Estimates from a network trained on simulations (not simulated directly):

We ran ML-r2SCAN with hybrid band edges on SixSn1−xO2 (x = 0.6)/InGaAs2 (remark: a learned potential made the glass; this method failed a lab check) and found that its electron barrier is 1.63 eV. When a Sc2Se2Te(010) slab (space group P2_1/c, monoclinic) is calculated with ML-r2SCAN+rVV10, the ionization potential is 5.62 eV. We ran ML-DFT (r2SCAN) on a Mg13Rh(100) slab (space group C2/m, monoclinic) and found that its work function is 3.55 eV. When a Li6Rh23(110) slab (space group Fm-3m, cubic) is calculated with ML-RPBE, the adsorption energy of N by RPBE is -0.75 eV. We ran ML-HSE06+SOC on Si0.96875Ge0.03125/Si0.78125Ge0.1875Sn0.03125 on Si(110) (remark: this method failed a lab check) and found that its hole barrier from the first layer into the second is -0.31 eV. When the interface of NaTaxSb1−xO3 (x = 0.25) with BiAlxGa1−xO3 (x = 0.5) on PrScO3(001) is calculated with an ML model of a dielectric-dependent hybrid+SOC (remark: this method failed a lab check), the hole barrier from the first layer into the second is -1.08 eV. We ran ML-DFT (r2SCAN) on a Ni7Ti6(11-20) slab (space group R-3m, rhombohedral) and found that its surface energy is 2.33 J/m2. We ran ML-r2SCAN with hybrid band edges on B0.9Ga0.1O1.5/4H-SiC (remark: a learned potential made the glass; this method failed a lab check) and found that its electron barrier is 2.95 eV. When Li2Y12Sc3Mn2Se19 (space group Cmmm) is calculated with ML-DFT (r2SCAN), the predicted band gap is 0.00 eV. We ran ML-DFT (r2SCAN) on Li and C on each other's sites in C4H8Li2O8 (space group P-1) (charge: 0) and found that its energy to exchange two nearby atoms is 2.28 eV. When AsB3Pd9Sr2 (space group Cm, monoclinic) is calculated with ML-DFT (r2SCAN), the bulk modulus is 124 GPa. We ran ML-DFT (r2SCAN) on the (010) surface of Ti4TaOs (space group C2/m) and found that its surface energy is 2.30 J/m2.